ML WSSe (S side down) on a VN(100) electrode was studied in ML-r2SCAN+rVV10 with HSE06 band edges (remark: this method failed a lab check), where its electron barrier height equals 0.2 eV.

ML HfS2 on a Ta(110) electrode was studied in ML-r2SCAN+rVV10 with HSE06 band edges (remark: this method failed a lab check), where its electron barrier height equals 0.5 eV.

Within ML-r2SCAN+rVV10 with HSE06 band edges, ML arsenene on a Tl(10-10) electrode (remark: this method failed a lab check) is found to have an electron barrier height of 0.5 eV.

ML WSSe (Se side down) on an IrTe2 electrode was studied in ML-r2SCAN+rVV10 with HSE06 band edges (remark: this method failed a lab check), where its electron barrier height equals 1.4 eV.

Within ML-r2SCAN+rVV10 with HSE06 band edges, ML Bi2Se3 on a HfSiS electrode (remark: this method failed a lab check) is found to have an electron barrier height of -0.6 eV.

ML α-In2Se3 (tetrahedral In down) on a Zr(10-10) electrode was studied in ML-r2SCAN+rVV10 with HSE06 band edges (remark: this method failed a lab check), where its electron barrier height equals 0.4 eV.

monolayer PtSe2 on As(0001) was studied in ML-r2SCAN+rVV10 with HSE06 band edges (remark: this method failed a lab check), where its electron barrier height equals 0.4 eV.

monolayer phosphorene on Rh(110) was studied in ML-r2SCAN+rVV10 with HSE06 band edges (remark: this method failed a lab check), where its electron barrier height equals 0.6 eV.